Learned estimates of DFT results for materials that may not exist

Q: What does ML-r2SCAN with HSE06 band edges give for H-terminated diamond(110) contacted by TaNi₃ (remark: this method failed a lab check)?
A: The n-type Schottky barrier height is 4.87 eV.

Q: What does ML-r2SCAN with HSE06 band edges give for the Ni_Sb defect in ScPtSb (space group F-43m) (remark: further charges may be stable)?
A: The transition level ε(-/0) measured from the VBM is 0.11 eV.

Q: What does ML-PBEsol + SOC give for LaSiIn₅ (space group P4/mmm)?
A: The room-temperature resistivity is 22.7 μΩ·cm.

Q: What does ML-r2SCAN+rVV10 give for amorphous Ta45Si26Al17Y12 oxide (remark: a learned potential made the glass)?
A: The mass density is 5.45 g/cm3.

Q: What does ML-DFT-r2SCAN give for diamond(100) contacted by La₃In?
A: The interface energy per unit area is 2.86 J m⁻².

Q: What does ML-DFT-r2SCAN give for the (0 0 1) LiMgGa₃Cu surface (space group I4/mmm)?
A: The specific surface energy is 0.79 J m⁻².

Task: estimate the ML-r2SCAN+rVV10 result for the TaN(100)–1L-GeS interface.
Answer: unrelaxed work of separation W_sep 2.70 J m⁻²

Task: estimate the ML-r2SCAN+U+rVV10 result for MnHfCl₆ (space group R-3).
Answer: hole effective mass mp* 6.4 m0

Q: What does ML-r2SCAN+rVV10 with HSE06 band edges give for SrF₂(110) [Fm-3m] grown on Cu₂GeSe₃(010) [Cc]?
A: The ΔEv (SrF₂ relative to Cu₂GeSe₃) is -5.24 eV.

Task: estimate the ML-r2SCAN with HSE06 band edges result for the N_O defect in Y₂OS₂ (space group P2₁/c) (in the growth limit that most favours this defect) (remark: further charges may be stable).
Answer: defect formation energy with EF halfway between the VBM and CBM 0.70 eV

Q: What does an ML model of a learned potential give for arsenic-tellurium-selenium-sulfur glass (14 at.% As, 57 at.% Te, 20 at.% Se and 9 at.% S)?
A: The mass density is 5.13 g/cm3.

Q: What does ML-DFT-r2SCAN give for K₄NpIn₁₀AuS₁₉ (space group Pm)?
A: The predicted electronic band gap is 0.72 eV.

Task: estimate the ML-r2SCAN+rVV10 result for CoAl(110) on Nb2O5(111) (B-type pentoxide structure) (remark: this method failed a lab check).
Answer: W_sep 1.27 J m⁻²

Q: What does ML-r2SCAN+rVV10 with HSE06 band edges give for MoS₂(0001) [P6₃/mmc] grown on La₂O₃(0001) [P-3m1]?
A: The ΔEv (MoS₂ relative to La₂O₃) is 0.74 eV.

Task: estimate the ML-DFT-r2SCAN result for AgCd2InS4 (space group I-42m).
Answer: average linear thermal expansion coefficient at 300 K 4.2 ×10⁻⁶ K⁻¹

Q: What does ML-RPBE give for the (1 1 -2) Ta₇Ti₄₀NbN₃₂ surface (space group C2/m)?
A: The ΔE_CO* (RPBE) is -2.87 eV.